compound; functional; remark; result
ZrOs on top of SiGe(100); ML-r2SCAN; -; interfacial energy σ 0.71 J/m^2
amorphous indium-antimony-tellurium (19 at.% In, 43 at.% Sb and 38 at.% Te); ML-r²SCAN+rVV10; a learned potential made the glass; elastic modulus 28.3 GPa